a-Co0.74Pb0.19Fe0.07
functional: ML-r2SCAN
remark: a learned potential made the glass
formation energy per atom (E_form): 0.2 eV atom⁻¹

non-crystalline Ti0.47Nb0.33Zr0.2O2.17
functional: ML-r²SCAN+rVV10
remark: a learned potential made the glass
formation energy per atom (E_form): -3.2 eV atom⁻¹

non-crystalline Si0.81Al0.1B0.09O1.91
functional: ML-r²SCAN+rVV10
remark: a learned potential made the glass
formation energy per atom (E_form): -2.9 eV atom⁻¹

non-crystalline Se0.66Ge0.3Te0.04
functional: ML-r²SCAN+rVV10
remark: a learned potential made the glass
formation energy per atom (E_form): -0.2 eV atom⁻¹

a-Fe0.77Al0.18Ta0.05
functional: ML-r2SCAN
remark: a learned potential made the glass
formation energy per atom (E_form): 0.0 eV atom⁻¹

non-crystalline Sn–In–Si–O (23 at.% Sn, 9.1 at.% In, 2.8 at.% Si and 65.2 at.% O)
functional: ML-r²SCAN+rVV10
remark: a learned potential made the glass
formation energy per atom (E_form): -1.8 eV atom⁻¹

non-crystalline B-Si (44 at.% Si, balance B, density 2.507 g/cm³)
functional: ML-r²SCAN+rVV10
remark: a learned potential made the glass
formation energy per atom (E_form): 0.3 eV atom⁻¹

non-crystalline Ba0.76Ga0.19Si0.05O1.15
functional: ML-r²SCAN+rVV10
remark: a learned potential made the glass
formation energy per atom (E_form): -2.8 eV atom⁻¹